Estimates, from a fitted model

Each compound, then its ML-estimated transverse sound velocity [km/s]
LuNi0.96Zr0.04Sb | 2.6
Ga2GeO4 | 2.6
YMo2 | 2.4
Sr2BeSb2 | 2.3
GeTa0.3Zr0.7 | 3.0
Nb3P | 3.4
Zn0.69Mg1.31SiO4 | 4.3
Si0.03Ti0.97N0.93 | 6.1
Zr0.73C0.27N0.935 | 4.8
AlHF2 | 4.7
Mg1.8Sr0.2Si0.79Sn0.2Sb0.01 | 4.0